Estimates for ideal, clean interfaces

ML-r2SCAN+rVV10 gives P63mc MgTe(10-10) on Pnma Sn2S3(001) a work of separation of 0.26 J/m^2.
ML-r2SCAN+rVV10 gives Sc5Si3(10-10) [P63/mcm] on a Ba3V2O8(01-12) [R-3m] substrate (remark: this method failed a lab check: work of separation) a work of separation of 1.44 J/m^2.
ML-r2SCAN+rVV10 gives MgAl2C2(0001) [P-3m1] on a SrS(100) [Fm-3m] substrate a work of separation of 0.63 J/m^2.
ML-r2SCAN+rVV10 predicts that the AgMg(110)/NiSi2(111) (fluorite structure) interface (remark: this method has passed no lab check, and failed one on pairs that react) has a work of separation of 2.08 J/m^2.
ML-r2SCAN+rVV10 gives NbN(10-10) [P-6m2] on a LiI(100) [Fm-3m] substrate (remark: this method failed a lab check: work of separation) a work of separation of 0.39 J/m^2.
ML-r2SCAN+rVV10 predicts that Yb(111) [Fm-3m] on a CaSnO3(10-14) [R-3] substrate (remark: this method failed a lab check: work of separation) has a work of separation of 2.3 J/m^2.
ML-r2SCAN+rVV10 gives NbRu(110) [P4/mmm] on a Hf2Si(101) [I4/mcm] substrate a work of separation of 4.66 J/m^2.
ML-r2SCAN+rVV10 predicts that ZnF2(110) [P42/mnm] on a KHgF3(100) [Pm-3m] substrate has a work of separation of 1.09 J/m^2.
ML-r2SCAN+rVV10 gives the Pt(001)/WSi-terminated W5Si3(110) (W5Si3 structure) interface (remark: this method has passed no lab check, and failed one on pairs that react) a work of separation of 5.38 J/m^2.
ML-r2SCAN+rVV10 predicts that Fm-3m HfN(100) on I4/mmm ZrH2(101) has a work of separation of 1.67 J/m^2.
ML-r2SCAN+rVV10 gives CuAl2(101) [I4/mcm] on a TiIr3(111) [Pm-3m] substrate a work of separation of 4.36 J/m^2.
ML-r2SCAN+rVV10 gives W(110) [Im-3m] on a SrSi6N8(110) [Imm2] substrate (remark: this method failed a lab check: work of separation) a work of separation of 3.73 J/m^2.
ML-r2SCAN+rVV10 predicts that Ta(110) [Im-3m] on an Ag2BaSnS4(001) [I222] substrate (remark: this method failed a lab check: work of separation) has a work of separation of 2.93 J/m^2.
ML-r2SCAN+rVV10 predicts that MoN(11-20) [P63mc] on a NbIr3(111) [Pm-3m] substrate has a work of separation of 4.47 J/m^2.
ML-r2SCAN+rVV10 predicts that K(111) [Im-3m] on a RaF2(111) [Fm-3m] substrate (remark: this method failed a lab check: work of separation) has a work of separation of 0.26 J/m^2.
ML-r2SCAN+rVV10 predicts that R-3m Sb(01-15) on P42/mnm CrO2(100) has a work of separation of 0.95 J/m^2.
ML-r2SCAN+rVV10 predicts that ZrRu(100) [Pm-3m] on a Sm(0001) [P63/mmc] substrate has a work of separation of 4.12 J/m^2.
ML-r2SCAN+rVV10 gives PrPt2(110) [Fd-3m] on a ZrW2(100) [Fd-3m] substrate a work of separation of 4.43 J/m^2.
ML-r2SCAN+rVV10 gives MoSi2(001) [I4/mmm] on a ScAlN2(010) [Pmc21] [wurtzite (10-10)] substrate (remark: this method failed a lab check: work of separation) a work of separation of 2.47 J/m^2.
ML-r2SCAN+rVV10 gives the Pd(001)/NiSi(111) (MnP structure) interface (remark: this method has passed no lab check, and failed one on pairs that react) a work of separation of 4.1 J/m^2.
ML-r2SCAN+rVV10 predicts that HfIr3(100) [Pm-3m] on a NbAs(001) [I41md] substrate has a work of separation of 5.55 J/m^2.
ML-r2SCAN+rVV10 predicts that P6/mmm ZrB2(0001) on F-43m InSb(111)A (remark: this method failed a lab check: work of separation) has a work of separation of 2.7 J/m^2.
ML-r2SCAN+rVV10 gives TbAs(100) [Fm-3m] on a GdInO3(10-10) [P63cm] substrate (remark: this method failed a lab check: work of separation) a work of separation of 1.05 J/m^2.
ML-r2SCAN+rVV10 predicts that CaPtO3(110) [Cmcm] on a TiPtGe(110) [F-43m] substrate has a work of separation of 3.99 J/m^2.